Rough figures, taken from calculations and perturbed at random

## Ge (Fd-3m), Al migration by the interstitial mechanism, diamond-cubic, charge +1
approximate r2SCAN results
energy barrier for diffusion (excluding formation) (in all three dimensions): 1.49 eV

## GaSb (F-43m), migration of interstitial W, zinc-blende, charge 0
approximate r2SCAN results
remark: At the highest saddle the closed shell isn't the lowest electronic state; If the spin changes on the way, to 2 unpaired electrons, the barrier in r2SCAN in the smaller cell could be as low as 1.24 eV; In r2SCAN, in the smaller cell, this record's own spin lies at only 1.50 eV at the highest saddle of the path with 2 unpaired electrons; If the spin changes on the way, to 4 unpaired electrons, the barrier in HSE06 could be as low as 1.10 eV
activation energy for migration (in all three dimensions): 1.84 eV

## Si2N2O (Cmc21), interstitial Co atom in the +1 charge state, orthorhombic, unpaired electrons: 2
approximate HSE06 results
migration barrier (along [0 0 1]): 0.72 eV

## zinc-blende ZnSe, interstitial Co atoms, q = +1, unpaired electrons: 2
approximate r2SCAN results
migration barrier (in all three dimensions): 0.78 eV

## BN (P63/mmc), interstitial He diffusion, hexagonal, charge 0
approximate HSE06 results
migration energy (within the (0 0 1) plane): 0.17 eV

## hafnon, HfSiO4, +2 state of mobile interstitial Mg
approximate HSE06 results
migration barrier (along [0 0 1]): 0.05 eV

## C, mobile interstitial Ag in charge state +1, diamond-cubic
approximate r2SCAN results
energy barrier for diffusion (excluding formation) (in all three dimensions): 3.84 eV

## Sc2O3 (Ia-3), F on the O site paired with a O vacancy [+1], bixbyite
approximate HSE06 results
remark: At the highest saddle the closed shell isn't the lowest electronic state
kinetic barrier to long-range diffusion (in all three dimensions): 2.64 eV

## TiO2, vacancy-mediated Zr_Ti (V_Ti partner) with charge -4, rutile
approximate r2SCAN results
migration enthalpy (along [0 0 1]): 2.32 eV

## ZnS (F-43m), Hf migration by the interstitial mechanism, zinc-blende, charge +2
approximate r2SCAN results
migration barrier (in all three dimensions): 0.83 eV

## SiGe, ordered as zinc blende (the real alloy is random), B interstitial, q = -1
approximate HSE06 results
activation energy for migration (in all three dimensions): 1.05 eV

## Cu (Fm-3m), Ag_Cu–V_Cu pair, fcc
approximate r2SCAN results
hopping barrier for long-range diffusion (in all three dimensions): 1.19 eV

## SiO2 (P3221), diffusing Sb interstitials [-1], α-quartz
approximate r2SCAN results
remark: r2SCAN's barrier changed by +0.34 eV from the smaller supercell to the larger, so it may not be converged in the cell's size; The lowest form's or the saddle's largest moves, in the smaller cell and then in HSE06, add up to over 0.8 Å, so HSE06's value is less sure
activation energy for migration (along [0 0 1]): 1.16 eV

## 4H-SiC, interstitially diffusing Fe in the +2 charge state
approximate HSE06 results
remark: At the highest saddle the closed shell isn't the lowest electronic state; If the spin changes on the way, to 4 unpaired electrons, the barrier in r2SCAN could be as low as 2.48 eV; If the spin changes on the way, to 4 unpaired electrons, the barrier in HSE06 could be as low as 2.27 eV; If the spin changes on the way, to 2 unpaired electrons, the barrier in r2SCAN in the smaller cell could be as low as 2.63 eV
long-range migration barrier (within the (0 0 1) plane): 3.65 eV

## GaP, interstitially diffusing Cl with charge +1, zinc-blende
approximate r2SCAN results
migration enthalpy (in all three dimensions): 1.41 eV

## zinc-blende InP, As_P–V_P pair carrying total charge +1
approximate HSE06 results
diffusion barrier (in all three dimensions): 2.86 eV

## Al2O3, interstitial Mn atom in charge state +3, corundum, unpaired electrons: 2
approximate r2SCAN results
remark: If the spin changes on the way, to 4 unpaired electrons, the barrier in r2SCAN could be as low as 2.45 eV; In HSE06 the form with 4 unpaired electrons is 0.11 eV lower, and its own barrier is 2.27 eV
migration enthalpy (in all three dimensions): 3.74 eV

## HfO2, N_O bound to a nearest-neighbour O vacancy with charge +1, monoclinic
approximate r2SCAN results
kinetic barrier to long-range diffusion (along [1 -1 0]): 1.8 eV

## hexagonal La2O3, N_i in charge state +3
approximate r2SCAN results
migration barrier (within the (0 0 1) plane): 0.31 eV

## MgO, Ni_int(0), rock-salt
approximate r2SCAN results
diffusion barrier (in all three dimensions): 0.55 eV

## zinc-blende GaAs, substitutional S on the As sublattice diffusing with a As vacancy in the +2 charge state
approximate r2SCAN results
remark: The guest and the vacancy have formal charges of one sign, so they may repel, and be kept together only by the definition
migration barrier (in all three dimensions): 1.79 eV

## LiTaO3, interstitial Al atoms in the +3 charge state, rhombohedral
approximate r2SCAN results
migration energy (within the (0 0 1) plane): 1.91 eV

## garnet Y3Al5O12, interstitial Pd in charge state 0
approximate HSE06 results
migration enthalpy (in all three dimensions): 0.03 eV

## MoS2 (P63/mmc), diffusing K interstitials with charge +1, bulk 2H
approximate r2SCAN results
remark: r2SCAN's barrier changed by -0.35 eV from the smaller supercell to the larger, so it may not be converged in the cell's size
migration barrier (within the (0 0 1) plane): 1.39 eV